We used a machine-learned model to estimate what the named method would give for every value below; these are not calculations or measurements. Some random noise has been added.

Property: defect-pair binding energy; system: the nearest-neighbour pair of interstitial Sc and the Ag_i defect in SiGe (remark: all defects neutral); ML-predicted HSE06 value: 1.02 eV.
Modelling the defect in silicon made by adding an extra Mn atom between lattice sites to a monovacancy with one Mg substituted in its first shell with ML-predicted HSE06, one finds that the sequential binding energy (energy with which the preformed neutral cluster holds one further neutral interstitial) is 2.4 eV.
Density functional theory with ML-predicted HSE06 puts the total vacancy-dopant binding energy for a single As2Sn2V defect in germanium (remark: all defects neutral) at 4.3 eV.
For reference, the ML-predicted HSE06 pair stabilization energy (energy saved by combining two neutral defects into a neutral complex) for the Re_Ge substitutional defect with As substituting for Si as its nearest neighbour in SiGe, ordered as zinc blende (the real alloy is random) is 1.4 eV.
According to ML-predicted HSE06, the binding energy (energy released when two neutral defects form a neutral pair) for a single vanadium atom replacing Si and interstitial Zn side by side in SiGe, ordered as zinc blende (the real alloy is random) equals 2.8 eV.
Estimated stepwise interstitial binding energy for an interstitial C atom bound to a single Si3V defect in germanium (remark: all defects neutral) (ML-predicted HSE06): 5.35 eV.
The short answer is that the ML-predicted HSE06 complex binding energy (sum of the two neutral formation energies minus that of the neutral pair) for the first-neighbour pair formed by Mo at a site normally held by Ge and a single As atom replacing Ge in germanium is about 1.0 eV.
For reference, the ML-predicted HSE06 pair dissociation energy (energy needed to split the neutral pair into isolated neutral defects) for the 1NN complex of the C_Si substitutional defect with the Si monovacancy in SiGe (F-43m) is about -0.2 eV.
ML-predicted HSE06 puts the binding energy (cost of moving the two defects far apart, all species neutral) for an extra vanadium atom between lattice sites adjacent to Zr at a site normally held by Si in SiGe (F-43m) at about 1.15 eV.
Q: What is the ML-predicted HSE06 pair binding energy (neutral charge states, negative if unbound) for a complex of the W interstitial and a single H interstitial at nearest-neighbour separation in Ge? A: 1.55 eV.
For the neutral complex binding energy of the Mg_Ge substitutional defect directly beside the Te-on-Ge substitution in Ge (Fd-3m), ML-predicted HSE06 yields about 2.5 eV.
The short answer is that the ML-predicted HSE06 interstitial binding energy (relative to the existing neutral cluster and a distant neutral interstitial, positive if bound) for silicon containing one F atom in an interstitial position attached to a vacancy decorated with four S on adjacent substitutional sites is 1.53 eV.
Question: For silicon with the Mn_Si substitutional defect sitting right next to a single Ca atom replacing Si, what is the pair binding energy (energy of the isolated neutral defects minus that of the neutral pair) in ML-predicted HSE06? Answer: 1.9 eV.
What does ML-predicted HSE06 give for the incremental interstitial binding energy of the Co_i defect attached to a vacancy whose nearest neighbours include one Mg in germanium (remark: all defects neutral)? 1.9 eV.
ML-predicted HSE06 puts the pairing energy (isolated neutral defects minus neutral pair, positive if bound) for the P-on-Si substitution immediately neighbouring the Pt-on-Ge substitution in SiGe, ordered as zinc blende (the real alloy is random) at 1.6 eV.
